Estimates, from a fitted model

Each compound, then its ML-estimated energy gap [electronvolts]
Ti$_{0.94}$Zn$_{0.06}$O$_{2}$ is 3.25
ZnW$_{0.8}$Mo$_{0.2}$O$_{4}$ (P2/c, #13) is 3.40
Sr$_{2}$SnW$_{2}$O$_{9}$ is 3.73
Sc$_{0.98}$Sr$_{0.02}$PdSb is 0.23
ZrSiTe$_{4}$ is 0.76
Cs$_{2}$YbAgBr$_{6}$ is 2.75
GaAl0.6In0.4Te2 is 1.15
Sb$_{2}$Se$_{1.67}$S$_{1.33}$ is 1.32
P$_{2}$Mo$_{9}$O$_{31}$ is 2.57
Sr0.5Sb0.06Ta0.94O3 is 3.68
InO6SbBa2 is 3.08
Pb$_{4}$Bi$_{3}$S$_{8}$Cl is 0.97
SrMgSnS4 is 2.64
Cs$_{2}$Pt$_{0.4}$Pd$_{0.6}$Br$_{6}$ is 1.55
In$_{0.08}$Al$_{0.92}$Sb is 1.62
K$_{2}$Te$_{3}$Zn$_{2}$ is 2.45
ErHSe is 2.20
YWO4Cl is 3.91
MnWN$_{2}$ is 1.11
EuCu$_{3}$Mg$_{4}$O$_{12}$ is 1.07
Ag$_{15}$P$_{4}$S$_{16}$Br$_{3}$ is 2.43
CaS$_{4}$Au$_{2}$ is 1.55
ErAs$_{4}$HO$_{12}$ is 4.80
P63mc Zn1.685In1.8785As0.3315S5 is 2.67
In1.93Zn0.07O3 is 3.55
Cs$_{2}$LiSnBr$_{6}$ (Fm-3m, #225) is 1.88
Cs$_{3}$LaNb$_{2}$O$_{8}$ is 4.76
Ba$_{8}$Al$_{2}$RuO$_{14}$ is 1.37
RbGd$_{2}$Ag$_{3}$Se$_{5}$ is 1.70
SrCl0.97Fe0.03I is 4.63
Tl$_{2}$CdGeS$_{4}$ is 2.27
Li3Al7Si6 is 0.62